Provenance: each value below was estimated by a machine-learned model emulating the named method, and none was calculated or measured. Some random noise has been added.

Estimated HSE06 hybrid DFT predicts the binding energy (positive if they attract) (between neutral defects) for Br on P's site next to interstitial Li in zinc-blende GaP (F-43m) to be 0.27 eV.
For the N-Zr pair (N(Te)–Zr(Zn)) in cubic zinc telluride, the binding energy of the complex for neutral defects (positive = bound) at the estimated HSE06 hybrid DFT level of theory is 3.3 eV.
Note that the estimated HSE06 hybrid DFT pair binding energy (positive = bound) for neutral defects for the chromium–tellurium complex (Cr<sub>Mo</sub>–Te<sub>S</sub>) in 2H-MoS<sub>2</sub> (P6<sub>3</sub>/mmc, #194) is about 0.4 eV.
Q: What is the estimated HSE06 hybrid DFT association energy (neutral pair from neutral constituents, positive if bound) for Re_Ga–Bi_O in beta-Ga2O3? A: -0.5 eV.
Result for the W_i–O_S complex in 2H-S2W, estimated HSE06 hybrid DFT level, binding energy (neutral defects, energy released on pairing): about 2.0 eV.
With exchange and correlation described by estimated HSE06 hybrid DFT, the complex binding energy (positive means attraction) for neutral pair from neutral constituents for a Zr–Sc defect pair (Zr(Ti)–Sc(i)) in anatase (titanium dioxide) is 0.4 eV.
Entry for the oxygen-nickel pair (O_{i}–Ni_{i}) in sinoite (Si2N2O): estimated HSE06 hybrid DFT binding energy (positive if they attract) (between neutral defects) = 4.1 eV.
When the complex formed by Hf-site Sn and a Hf-site vacancy in orthorhombic hafnia (Pca2_1) is treated with estimated HSE06 hybrid DFT, the binding energy of the complex (neutral defects, isolated defects minus complex) is about 0.2 eV.
Question: For interstitial Hf next to interstitial Pt in wurtzite BeO (P63mc), what is the binding energy of the complex (positive means attraction) for neutral pair from neutral constituents in estimated HSE06 hybrid DFT? Answer: 2.1 eV.
Property: association energy (neutral pair from neutral constituents, energy cost of separating the pair); system: interstitial Cl next to interstitial Zr in β-Ga2O3 (C2/m); estimated HSE06 hybrid DFT value: 3.6 eV.
Note on vanadium on Ga's site next to interstitial Mn in wurtzite GaN (P63mc): association energy (neutral pair from neutral constituents, positive if bound) with estimated HSE06 hybrid DFT is 1.24 eV.
Going by estimated HSE06 hybrid DFT, the binding energy (positive if they attract) (between neutral defects) for a Ge substitutional on Al complexed with a S interstitial defect in 2H-AlN should be 3.1 eV.
At the estimated HSE06 hybrid DFT level, the association energy (neutral pair from neutral constituents, > 0 is attractive) for a defect pair of a Ru substitutional on Sr and a Ca substitutional on Ti in antiferrodistortive STO is 2.7 eV.
For a pair made of a F interstitial and a N interstitial (F<sub>i</sub>–N<sub>i</sub>) in B4 ZnO, the binding energy of the complex (neutral pair from neutral constituents, positive = bound) at the estimated HSE06 hybrid DFT level of theory is 2.2 eV.
Property: binding energy for neutral pair from neutral constituents (positive = bound); system: the As-Ta pair (As_{In}–Ta_{In}) in bixbyite In2O3 (#206); estimated HSE06 hybrid DFT value: 0.6 eV.
Going by estimated HSE06 hybrid DFT, the pair binding energy (neutral pair from neutral constituents, positive = bound) for the Sc-S pair (Sc_i–S_O) in wurtzite zinc monoxide (P63mc, hexagonal) should be -0.52 eV.
Entry for V_O-Znᵢ in C-type yttrium sesquioxide: estimated HSE06 hybrid DFT association energy (neutral defects, isolated defects minus complex) = about 2.6 eV.
If estimated HSE06 hybrid DFT is used for an Agᵢ-Fe_Al pair in AlAs (aluminum arsenide), the resulting pair binding energy for neutral defects (positive if bound) is 0.86 eV.
